Task: estimate the ML-DFT-r2SCAN result for a (0001)-oriented surface of thallium bismuth disulfide (space group R-3m, no. 166).
Answer: ionization energy 4.36 eV

Q: What does ML-r2SCAN+rVV10 give for a (101)-oriented surface of Zn4O3S (space group I-42m, no. 121)?
A: The ionization energy is 6.29 eV.

Task: estimate the ML-r2SCAN+rVV10 result for a (100)-oriented surface of ZrCrCuS4 (space group Cm, no. 8).
Answer: ionization energy 5.50 eV

Task: estimate the ML-r2SCAN+rVV10 result for a (010)-oriented surface of TiAlSr2S5 (space group Cmc21, no. 36).
Answer: ionization energy 4.36 eV

Task: estimate the ML-DFT-r2SCAN result for a (110)-oriented surface of SnHf2O6 (space group P42/mnm, no. 136).
Answer: ionization energy 7.53 eV

Q: What does ML-DFT-r2SCAN give for a (110)-oriented surface of VSn2Ba4SbO13 (space group C2, no. 5)?
A: The ionization energy is 5.26 eV.

Q: What does ML-r2SCAN+rVV10 give for the (001) surface of Ba2Y6O8Se3 (space group P-4m2)?
A: The ionization energy is 3.07 eV.

Task: estimate the ML-DFT-r2SCAN result for a (10-14)-oriented surface of B2O2S (space group R-3c, no. 167).
Answer: ionization energy 6.70 eV